These calculated values have been blurred a little, so none is exact

When the complex formed by a N dopant on an O site and a Si dopant on a Hf site in ferroelectric orthorhombic hafnium oxide is calculated with approximate hybrid DFT (HSE06) (remark: some electrons of N_O–Si_Hf(-3) may be the host's own; N_O–Si_Hf(-6) may not be converged; some electrons of N_O–Si_Hf(-6) may be the host's own), the transition level above valence band (-3/-6) is 5.96 eV.

We ran approximate hybrid DFT (HSE06) on the complex formed by a C dopant on an O site and a C dopant on an O site in monoclinic zirconia (remark: a level of C_O–C_O may be missing) and found that its binding energy (positive if they attract) (C_O(+1) + C_O(+1) → C_O–C_O(+2)) is 5.27 eV.

When In on Ga's site next to S on N's site in wurtzite GaN (space group P63mc) is calculated with approximate hybrid DFT (HSE06), the binding energy (positive if they attract) (Fermi level at mid-gap) is -0.07 eV.

When the complex formed by a La monovacancy and a H interstitial defect in rhombohedral lanthanum aluminate is calculated with approximate hybrid DFT (HSE06) (remark: v_La–H_i(-4) is lower with its parts further apart; at or just beyond a band edge in HSE06), the transition level above valence band (-2/-4) is 5.51 eV.

We ran approximate hybrid DFT (HSE06) on the complex formed by a S dopant on a C site and a Si monovacancy in 4H-silicon carbide (remark: S_C–v_Si can rearrange into a lower defect) and found that its transition level above valence band (-1/-2) is 1.98 eV.

We ran approximate hybrid DFT (HSE06) on the complex formed by a F dopant on an O site and a F dopant on an O site in theta-alumina and found that its binding energy (positive if they attract) (F_O(-1) + F_O(0) → F_O–F_O(-1)) is 1.54 eV.

We ran approximate hybrid DFT (HSE06) on Be on Ga's site next to Si on In's site in CuAu-I ordered InGaAs2 (space group P-4m2) (an ordered alloy) and found that its binding energy (positive if they attract) (between neutral defects) is 0.54 eV.

We ran approximate hybrid DFT (HSE06) on interstitial Co diffusion in Sc$_2$O$_3$ (scandium oxide) (space group Ia$\bar{3}$) (bixbyite, q = +3) (remark: r2SCAN's barrier changed by -0.30 eV from the smaller supercell to the larger, so it may not be converged in the cell's size; At the highest saddle the closed shell isn't the lowest electronic state; If the spin changes on the way, to 2 unpaired electrons, the barrier in r2SCAN in the smaller cell could be as low as 2.16 eV; If the spin changes on the way, to 4 unpaired electrons, the barrier in r2SCAN could be as low as 2.07 eV; If the spin changes on the way, to 4 unpaired electrons, the barrier in HSE06 could be as low as 1.94 eV) and found that its migration barrier (in all three dimensions) is 2.84 eV.

We ran approximate hybrid DFT (HSE06) on the complex formed by a Nb dopant on a Sn site and an O monovacancy in tetragonal rutile tin dioxide (remark: at or just beyond a band edge in HSE06) and found that its transition level above valence band (+1/0) is 3.26 eV.

When the complex formed by a Cl dopant on an O site and a N dopant on an O site in β-gallium oxide (space group C2/m) is calculated with approximate hybrid DFT (HSE06), the transition level above valence band (+2/+1) is 0.57 eV.

When Fe migration by the interstitial mechanism in AlAs (space group F-43m) (zinc-blende, charge +1, unpaired electrons: 3) is calculated with approximate DFT (r2SCAN), the migration barrier (in all three dimensions) is 0.23 eV.

We ran approximate hybrid DFT (HSE06) on the complex formed by Sn on a lattice site and a N interstitial defect in diamond cubic silicon and found that its binding energy (positive if they attract) (Sn_Si(0) + N_i(0) → Sn_Si–N_i(0)) is 0.7 eV.

We ran approximate DFT (r2SCAN) on Fe migration by the interstitial mechanism in HfSiO4 (space group I41/amd) (zircon-type, charge +3, unpaired electrons: 5) and found that its migration barrier (along [0 0 1]) is 0.08 eV.

When the complex formed by a Ge dopant on a Si site and a Mg dopant on a Si site in β-silicon nitride (space group P6$_3$/m) is calculated with approximate hybrid DFT (HSE06) (remark: Ge_Si–Mg_Si(-4) has rearranged away from the named sites; some electrons of Ge_Si–Mg_Si(-4) may be the host's own; Ge_Si–Mg_Si(-4) may not be converged), the binding energy (positive if they attract) (Fermi level at the conduction band's bottom) is -1.35 eV.

We ran approximate DFT (r2SCAN) on diffusion of Nb-site In via Nb vacancies in Nb (niobium) (space group Im$\bar{3}$m) (bcc) and found that its migration barrier (in all three dimensions) is 0.89 eV.

We ran approximate hybrid DFT (HSE06) on interstitial Si diffusion in GaAs (gallium arsenide) (space group F$\bar{4}$3m) (zinc-blende, q = 0) and found that its migration barrier (in all three dimensions) is 0.59 eV.

We ran approximate hybrid DFT (HSE06) on Si on Al's site next to Ti on Al's site in wurtzite AlN (space group P63mc) and found that its transition level below conduction band (+1/0) is 1.57 eV.

We ran approximate hybrid DFT (HSE06) on the complex formed by a S dopant on an O site and an O monovacancy in wurtzite zinc oxide and found that its binding energy (positive if they attract) (S_O(0) + v_O(+2) → S_O–v_O(+2)) is 0.08 eV.

When Ni migration by the interstitial mechanism in Y3Al5O12 (space group Ia-3d) (garnet, charge +2, unpaired electrons: 2) is calculated with approximate hybrid DFT (HSE06), the migration barrier (in all three dimensions) is 1.15 eV.

We ran approximate hybrid DFT (HSE06) on the complex formed by a N dopant on an O site and an In monovacancy in cubic indium oxide and found that its binding energy (positive if they attract) (N_O(+2) + v_In(0) → N_O–v_In(+2)) is 5.59 eV.

We ran approximate hybrid DFT (HSE06) on interstitial W diffusion in Y$_2$O$_3$ (yttrium oxide) (space group Ia$\bar{3}$) (bixbyite, q = +6) (remark: In r2SCAN a form with the displaced host atom further from the guest, or the host further rearranged, lies up to 0.9 eV below the lowest compact form) and found that its migration barrier (in all three dimensions) is 2.1 eV.

When interstitial Na diffusion in SrTiO$_3$ (strontium titanate) (space group I4/mcm) (tetragonal, q = +1) is calculated with approximate DFT (r2SCAN), the migration barrier (in all three dimensions) is 0.98 eV.

We ran approximate hybrid DFT (HSE06) on the complex formed by Al on a lattice site and Al on a lattice site in germanium-I and found that its transition level above valence band (-1/-2) is 0.61 eV.

We ran approximate hybrid DFT (HSE06) on the complex formed by a Mo monovacancy and a Mo monovacancy in molybdenite (molybdenum disulfide) (space group P6$_3$/mmc) (remark: v_Mo–v_Mo(-1) can rearrange into a lower defect; v_Mo–v_Mo can rearrange into a lower defect; the host may rearrange around v_Mo–v_Mo(-1)) and found that its transition level above valence band (-1/-2) is 0.16 eV.

We ran approximate hybrid DFT (HSE06) on the complex formed by an Ag dopant on a Cd site and an As dopant on a Te site in zinc-blende cadmium telluride (space group F$\bar{4}$3m) (remark: the host may rearrange around Ag_Cd–As_Te(0); the host may rearrange around As_Te(+1)) and found that its binding energy (positive if they attract) (Ag_Cd(-1) + As_Te(+1) → Ag_Cd–As_Te(0)) is 0.32 eV.

We ran approximate hybrid DFT (HSE06) on the complex formed by an Al dopant on a Zr site and a Si dopant on a Hf site in ordered Hf$_{0.5}$Zr$_{0.5}$O$_2$ (space group Pc) (an ordered alloy) (remark: some electrons of Al_Zr–Si_Hf(-2) may be the host's own) and found that its binding energy (positive if they attract) (Al_Zr(-1) + Si_Hf(-1) → Al_Zr–Si_Hf(-2)) is 0.31 eV.

We ran approximate hybrid DFT (HSE06) on F on O's site next to Y on Zr's site in ZrSiO4 (space group I41/amd) (remark: the host may rearrange around F_O–Y_Zr(-2); the host may rearrange around F_O(-1)) and found that its binding energy (positive if they attract) (F_O(-1) + Y_Zr(-1) → F_O–Y_Zr(-2)) is 0.24 eV.

We ran approximate hybrid DFT (HSE06) on interstitial F next to interstitial F in zinc-blende SiGe (space group F-43m) (an ordered alloy) (remark: F_i–F_i(0) can rearrange into a lower defect; F_i(+1) can rearrange into a lower defect; F_i can rearrange into a lower defect) and found that its binding energy (positive if they attract) (F_i(-1) + F_i(+1) → F_i–F_i(0)) is 1.5 eV.

We ran approximate DFT (r2SCAN) on Hf migration by the interstitial mechanism in CaF2 (space group Fm-3m) (fluorite-type, charge +2, unpaired electrons: 2) and found that its migration barrier (in all three dimensions) is 3.1 eV.

When In on Sn's site next to K on Sn's site in alpha-SnO (space group P4/nmm) is calculated with approximate hybrid DFT (HSE06), the binding energy (positive if they attract) (Fermi level at mid-gap) is 0 eV.

When the complex formed by a C dopant on a N site and a C dopant on a N site in sinoite (disilicon dinitride oxide) is calculated with approximate hybrid DFT (HSE06), the binding energy (positive if they attract) (Fermi level at mid-gap) is -0.37 eV.

When a vacancy of O next to a vacancy of O in rutile GeO2 (space group P42/mnm) is calculated with approximate hybrid DFT (HSE06), the binding energy (positive if they attract) (between neutral defects) is 1.23 eV.